formula; space group; theory; remark; highest phonon wavenumber at q = 0 (without LO–TO splitting) [1/cm]
CaWO4 (calcium tungstate); P2/c, no. 13; ML-DFT (r2SCAN); without LO-TO splitting; 919
Cs3InTe2As6Cl28; R-3; ML-r2SCAN+rVV10; without LO-TO splitting; 363
K6OCl4; R-3c; ML-r2SCAN+rVV10; without LO-TO splitting; 307
Li4Lu2O5; Cmmm; ML-DFT (r2SCAN); without LO-TO splitting; 699
La2ZrS5; Pnma, no. 62; ML-r2SCAN+rVV10; without LO-TO splitting; 351
Li2TiSe3; R-3, no. 148; ML-hybrid DFT (HSE06); without LO-TO splitting; 336
CsRbGa2S4; C2/c, no. 15; ML-r2SCAN+rVV10; without LO-TO splitting; 406
Ba5TiIn2Fe3BiO16; R3c; ML-r2SCAN+U; without LO-TO splitting; 744
BeAl3Sb3Te; Pmn21, no. 31; ML-HSEsol; without LO-TO splitting; 466
Na3Cr3TiS8; R-3m, no. 166; ML-DFT (r2SCAN); without LO-TO splitting; 349
BaS3 (barium trisulfide); P21/m, no. 11; ML-r2SCAN+rVV10; without LO-TO splitting; 527
CaBeSi10C8N4; R3, no. 146; ML-DFT (r2SCAN); without LO-TO splitting; 1034
P2Te2S; R-3m; ML-HSE06+D3; without LO-TO splitting; 339
Nb3O4; P63/m, no. 176; ML-DFT (r2SCAN); without LO-TO splitting; 661
FeSN3; R-3, no. 148; ML-r2SCAN+U; without LO-TO splitting; 1219
Li3MnTeO6; C2, no. 5; ML-r2SCAN+U; without LO-TO splitting; 713